Estimates for ideal, clean interfaces

ML-predicted r2SCAN+rVV10 gives orthorhombic P (010)/SiC (100) [F-43m] an interfacial work of separation of 2.6 J m⁻².
ML-predicted r2SCAN+rVV10 gives cubic SrF2 (111)/cubic Cs2GeF6 (111) an interfacial work of separation of 0.2 J m⁻².
ML-predicted r2SCAN+rVV10 predicts that LiGaO2 (010) (β-NaFeO2 structure) covered by Zr (0001) (remark: this method failed a lab check: a work of adhesion's change between two substrates) has an interfacial work of separation of 3.4 J m⁻².
ML-predicted r2SCAN+rVV10 gives fcc Pd (110)/C15 LuIr2 (100) an interfacial work of separation of 4.5 J m⁻².
ML-predicted r2SCAN+rVV10 predicts that delafossite PtCoO2 (0001)/rhombohedral Bi4Se3 (0001) has an interfacial work of separation of 2.8 J m⁻².
ML-predicted r2SCAN+rVV10 gives rhombohedral Bi4Se3 (0001)/cubic Pd3Sn (111) an interfacial work of separation of 1.1 J m⁻².
ML-predicted r2SCAN+rVV10 gives P6/mmm NbB2(10-11) on P63/mmc C(0001) an interfacial work of separation of 0.4 J m⁻².
ML-predicted r2SCAN+rVV10 predicts that TiSi2 (111) [Fddd]/B27-TiB (101) has an interfacial work of separation of 4.1 J m⁻².
ML-predicted r2SCAN+rVV10 predicts that P6422 TaSi2(10-10) on F-43m BeS(110) (remark: this method failed a lab check: work of separation) has an interfacial work of separation of 1.3 J m⁻².
ML-predicted r2SCAN+rVV10 predicts that tetragonal Sn (100)/cubic ScF3 (110) (remark: this method failed a lab check: work of separation) has an interfacial work of separation of 0.2 J m⁻².
ML-predicted r2SCAN+rVV10 predicts that β-W (100)/bcc Mo (110) has an interfacial work of separation of 5.9 J m⁻².
ML-predicted r2SCAN+rVV10 gives body-centered tetragonal In (001)/cubic LaH2 (111) an interfacial work of separation of 1.4 J m⁻².
ML-predicted r2SCAN+rVV10 gives hexagonal LaGa2 (10-12)/hexagonal NiSb (10-11) an interfacial work of separation of 2.3 J m⁻².
ML-predicted r2SCAN+rVV10 gives hexagonal TaB2 (0001)/trigonal CaI2 (0001) (remark: this method failed a lab check: work of separation) an interfacial work of separation of 0.4 J m⁻².
ML-predicted r2SCAN+rVV10 gives δ-NbN (100)/orthorhombic V2B3 (010) an interfacial work of separation of 5.9 J m⁻².
ML-predicted r2SCAN+rVV10 gives hexagonal perovskite Ba5Nb4O15 (0001)/antifluorite Li2O (111) an interfacial work of separation of 0.7 J m⁻².